Neural-network predictions.

melt-quenched amorphous As24Sb10Se66 by ML-r²SCAN+D3 (remark: a learned potential made the glass) → predicted gap without tail states 1.4 eV
Pt2ScNbO6 in R3, No. 146 by ML-r²SCAN+U (remark: without LO-TO splitting) → highest zone-center phonon frequency 745 cm⁻¹
LaNiPb in P-62m, No. 189 by ML-DFT-r2SCAN → resistivity at 300 K 67 μΩ cm
Sr3NF3 in Ccc2, No. 37 by an ML model of an optimally tuned hybrid → predicted band gap 3.4 eV
ZnMgTe (Zn content 56.25%)/In0.1875Al0.8125As0.25Sb0.75 heterojunction, strained to Al0.9375Ga0.0625Sb (001) by ML-HSE06+SOC (remark: this method failed a lab check) → hole barrier from the first layer into the second -0.7 eV
alpha-Al, isolated Pt solute atom by ML-DFT-r2SCAN → heat of solution from its element -2.1 eV
melt-quenched amorphous SiZrYCaOxNy (Si:Zr:Y:Ca = 47:26:16:11, O:N = 50:50) by ML-r²SCAN with HSE06's shift (remark: a learned potential made the glass; this method failed a lab check) → predicted Tauc gap 3.7 eV
amorphous Sr0.9Si0.1O1.1 on Si by ML-r²SCAN with hybrid band edges (remark: a learned potential made the glass; this method failed a lab check) → electron barrier 1.1 eV
In0.9375Al0.0625As0.875Sb0.125/In0.3125Al0.4375Ga0.25Sb heterojunction, strained to GaP0.25Sb0.75 (110) by ML-HSE06+SOC (remark: this method failed a lab check) → hole barrier from the first layer into the second -0.5 eV
ScMn3Rh4O12 in Cmcm, No. 63 by ML-r²SCAN+U and HSE06 → electronic permittivity 7.5
melt-quenched amorphous C31H7Lu45O17 (2.655 g/cm3) by ML-r²SCAN+rVV10 (remark: a learned potential made the glass) → formation energy -1.3 eV/atom
SrY4O7(40-1) slab in C2/c, No. 15, from the bulk band edges by ML-DFT-HSE06 → ionization potential 6.2 eV
Sr6In2Ga8O21 in Cc by ML-DFT-r2SCAN → electronic permittivity 3.3
melt-quenched amorphous As28Sb16Se35Si10Te11 by ML-r²SCAN+D3 (remark: a learned potential made the glass) → formation energy -0.1 eV/atom
GaAs/InGaP (In content 75%) heterojunction, strained to GaAs (110) by ML-HSE06+SOC (remark: this method failed a lab check) → hole barrier from the first layer into the second 0.3 eV
Sc5Rh2Ga5 in Immm, No. 71 by ML-DFT-r2SCAN → bulk modulus 104 GPa
amorphous Si62Al32Ca6 oxide by ML-r²SCAN+rVV10 (remark: a learned potential made the glass) → density 2.5 g/cm³
amorphous Ti44Nb35B21 oxide by ML-DFT-r2SCAN (remark: a learned potential made the glass) → static dielectric constant 21
C in Ni at 450 K by ML-DFT-r2SCAN → free energy of segregation to grain boundaries -0.8 eV
LaBiMg17O20 in P21/m, No. 11 by ML-r²SCAN+U → hole mass 1.6 m_e
melt-quenched amorphous SiLaYOxNy (Si:La:Y = 70:22:8, O:N = 87:13) by ML-r²SCAN+rVV10 (remark: a learned potential made the glass) → Young's modulus 86 GPa
NbWPS in Pmm2, No. 25 by ML-DFT-r2SCAN → bulk modulus 200 GPa
CsRb2SiF7 in P4/mbm, No. 127 by ML-r²SCAN+rVV10 → formation energy -3.4 eV per atom
Mg2Cu3Zn in P-3m1, (01-12) surface by ML-r²SCAN+rVV10 → work function 4.2 eV